Surrogate-model predictions

The Be_Si-Cl_O pair in orthorhombic Si2N2O was studied in ML-HSE06, where its defect-pair binding energy for Be_Si(-1) + Cl_O(+1) → Be_Si–Cl_O(0) equals 2.25 eV.

An extra, interstitial Cl atom next to an extra, interstitial F atom in θ-Al2O3 was studied in ML-estimated HSE06, where its binding energy of the +2 complex equals 0.73 eV.